Provenance: each value below was estimated by a machine-learned model emulating the named method, and none was calculated or measured. Some random noise has been added.

For a system consisting of interstitial sulfur at an interface site in the BaSi/Ge (111) stack (remark: an idealized interface), the estimated DFT-r2SCAN interfacial dopant segregation energy is about -3.2 eV.
What does estimated DFT-r2SCAN give for the minimum segregation energy (interface minus semiconductor interior, at the most favourable site) of one zirconium atom in an interstitial position where ZrW₂ meets Si (110) (remark: an idealized interface)? about -2.6 eV.
Estimated DFT-r2SCAN segregation energy per atom (most stable interface position minus a position inside the semiconductor) for an interstitial chlorine atom at the boundary between Si (110) and a film of HfMo₂ (remark: an idealized interface): -4.75 eV.
This section concerns gallium at a site normally held by Si at the interface that Si (110) forms with Lu (remark: an idealized interface), whose dopant segregation energy in estimated DFT-r2SCAN is -0.8 eV.
Note on the Ga_Si substitutional defect at the boundary between SiGe₃ (001) and a film of amorphous Y₀.₉Hf₀.₁O₁.₅₅ (remark: an idealized interface; a learned potential made the glass): segregation energy (negative when the best interface site is more stable than a site inside the semiconductor) with estimated DFT-r2SCAN is -0.1 eV.
For a system consisting of arsenic substituting for Si at an interface site in the NbGe₂ (CrSi2 type)/Si (100) stack (remark: an idealized interface), the estimated DFT-r2SCAN dopant segregation energy (best interface site relative to the semiconductor interior, negative if the interface is preferred) is -0.9 eV.
Estimated DFT-r2SCAN best-site segregation energy (interface minus semiconductor interior) for the Au_i defect in the interfacial region of Lu (hcp)/SiGe (100) (remark: an idealized interface): about -3.7 eV.
The segregation energy (dopant energy at the best interface site minus that inside the semiconductor) for interstitial niobium placed at the Pt₂Ge-on-Si (100) interface (remark: an idealized interface), according to estimated DFT-r2SCAN, is -3.2 eV.
Turning to K on Si (111) with selenium on a host lattice site at the interface (remark: an idealized interface), the estimated DFT-r2SCAN segregation energy (final minus initial energy as the dopant leaves the semiconductor interior for the best interface site) amounts to -3.0 eV.
Method: estimated DFT-r2SCAN; property: segregation energy per atom (most stable interface position minus a position inside the semiconductor); structure: the Mn_i defect at the interface of Si (100) with an overlayer of Pt₂Ge (remark: an idealized interface); value: about -1.58 eV.
This section concerns magnesium substituting for Ge where PtSi (MnP type) meets Ge (111) (remark: an idealized interface), whose interface segregation energy (lowest-energy interface site minus semiconductor bulk site) in estimated DFT-r2SCAN is -2.1 eV.
Estimated DFT-r2SCAN puts the interfacial segregation energy for interstitial chromium at the junction of CaGe and Si (110) (remark: an idealized interface) at -0.95 eV.
If you need the segregation energy for the TaSi₂ (CrSi2 type)/Ge (111) heterointerface hosting tungsten at an interstitial site (remark: an idealized interface), estimated DFT-r2SCAN gives -3.7 eV.
Here the segregation energy per atom (most stable interface position minus a position inside the semiconductor) for nitrogen at an interstitial site in the interfacial region of Gd/SiGe (110) (remark: an idealized interface) is given by estimated DFT-r2SCAN as -3.8 eV.
System: the zinc interstitial placed at the NbGe₂ (CrSi2 type)-on-Si (110) interface (remark: an idealized interface); functional: estimated DFT-r2SCAN; segregation energy (best interface site versus semiconductor bulk, negative values favour pile-up): -2.3 eV.
Estimated dopant segregation energy for substitutional carbon at the buried interface of AuCu₃-covered Si (100) (remark: an idealized interface) (estimated DFT-r2SCAN): 0.0 eV.
Estimated DFT-r2SCAN predicts the segregation energy (final minus initial energy as the dopant leaves the semiconductor interior for the best interface site) for an interstitial hydrogen atom at the interface between TaCr₂ and Si (111) (remark: an idealized interface) to be -1.5 eV.
Applied to the Bi/Si (100) heterointerface hosting the indium-on-Si substitution (remark: an idealized interface), estimated DFT-r2SCAN gives the interfacial segregation energy as -1.2 eV.
